Machine-learning estimates, not calculations

Fd-3m SrPd2(111) on P4/nmm PaAs2(001) | ML-estimated r²SCAN+rVV10 | separation work 1.75 J/m^2
cubic RhSi(111)/L12 HfIr3(111) interface | ML-estimated r²SCAN+rVV10 | separation work 4.23 J/m^2
cubic SrO(100)/monoclinic AlNbO4(20-1) interface | ML-estimated r²SCAN+rVV10 | separation work 1.24 J/m^2
hexagonal Ti(0001)/tetragonal MnPd(001) interface | ML-estimated r²SCAN+rVV10 | separation work 4.4 J/m^2
cubic Yb(111)/hexagonal YCu5(0001) interface | ML-estimated r²SCAN+rVV10 | separation work 2.42 J/m^2
B2 YAg(111)/cubic BeSe(110) interface | ML-estimated r²SCAN+rVV10 (remark: this method failed a lab check: work of separation) | separation work 0.96 J/m^2
TiSi2(001) (Cmcm)/Ruddlesden-Popper Ba2ZrS4(001) interface | ML-estimated r²SCAN+rVV10 (remark: this method failed a lab check: work of separation) | separation work 0.77 J/m^2
L12 ThRh3(110)/tetragonal CdGeAs2(110) interface | ML-estimated r²SCAN+rVV10 (remark: this method failed a lab check: work of separation) | separation work 3.33 J/m^2
Pm-3m TmMg(110) on I41md NbAs(103) | ML-estimated r²SCAN+rVV10 | separation work 2.67 J/m^2
fluorite CaF2(110)/rhombohedral NaInS2(10-14) interface | ML-estimated r²SCAN+rVV10 | separation work 0.71 J/m^2
CsCl-type TbZn(110)/fergusonite GdNbO4(010) interface | ML-estimated r²SCAN+rVV10 (remark: this method failed a lab check: work of separation) | separation work 1.4 J/m^2
hexagonal Ti(0001)/γ-Li3PO4(110) interface | ML-estimated r²SCAN+rVV10 (remark: this method failed a lab check: work of separation) | separation work 1.1 J/m^2
cubic YSe(100)/cubic V3Si(100) interface | ML-estimated r²SCAN+rVV10 | separation work 1.94 J/m^2
V(110) in contact with LaAlO3(10−10) | ML-estimated r²SCAN+rVV10 (remark: this method failed a lab check: a work of adhesion's change between two substrates) | ideal work of separation (W_sep) 2.01 J/m^2
fcc Th(100)/TaN(10-11) (P-6m2) interface | ML-estimated r²SCAN+rVV10 | separation work 3.1 J/m^2
P-6m2 NbN(10-10) on Fm-3m Yb(111) | ML-estimated r²SCAN+rVV10 | separation work 2.51 J/m^2
Ba(110) in contact with OsO2(101) | ML-estimated r²SCAN+rVV10 (remark: this method has passed no lab check, and failed one on pairs that react) | ideal work of separation (W_sep) 2.42 J/m^2
bcc Li(110)/cubic BeSe(111)A interface | ML-estimated r²SCAN+rVV10 (remark: this method failed a lab check: work of separation) | separation work 1.04 J/m^2
orthorhombic InI(010)/cubic K2SiF6(111) interface | ML-estimated r²SCAN+rVV10 | separation work 0.2 J/m^2
cubic AcH2(111)/hcp Er(0001) interface | ML-estimated r²SCAN+rVV10 | separation work 1.72 J/m^2
tetragonal Nb4O5(100)/orthorhombic CaSO4(010) interface | ML-estimated r²SCAN+rVV10 (remark: this method failed a lab check: work of separation) | separation work 1.01 J/m^2
Cd(0001) in contact with α-silicon nitride-structured Si3N4(0001) | ML-estimated r²SCAN+rVV10 (remark: this method failed its lab check) | ideal work of separation (W_sep) 0.68 J/m^2
cubic YB6(110)/perovskite KMgH3(110) interface | ML-estimated r²SCAN+rVV10 (remark: this method failed a lab check: work of separation) | separation work 2.18 J/m^2
tetragonal Nb5Ge3(110)/rock-salt TbN(100) interface | ML-estimated r²SCAN+rVV10 (remark: this method failed a lab check: work of separation) | separation work 2.75 J/m^2